{"formula": "CrFeO₆Ru", "sg": "R3, #146", "xc": "ML-r2SCAN+U", "plasma frequency ωp [eV]": 0.97}
{"formula": "BInMn₃", "sg": "Pm3̄m, #221", "xc": "ML-r²SCAN", "plasma frequency ωp [eV]": 2.82}
{"formula": "Lu3Pt2Ga9", "sg": "Imm2", "xc": "ML-r²SCAN", "plasma frequency ωp [eV]": 3.45}
{"formula": "FeIr₄Mo₂Pt₈W₃", "sg": "P3m1, #156", "xc": "ML-r²SCAN", "plasma frequency ωp [eV]": 3.68}
{"formula": "FeGa₂Hf", "sg": "Pnma, #62", "xc": "ML-r²SCAN", "plasma frequency ωp [eV]": 1.91}
{"formula": "Ca8Mg2Zn", "sg": "C2/m", "xc": "ML-r²SCAN", "plasma frequency ωp [eV]": 2.94}
{"formula": "Ac₂O₇Rh₂", "sg": "Fd3̄m, #227", "xc": "ML-r²SCAN", "plasma frequency ωp [eV]": 1.42}
{"formula": "Ca₂CuS₆Sc₅Y", "sg": "P2/m, #10", "xc": "ML-r2SCAN+rVV10", "plasma frequency ωp [eV]": 2.70}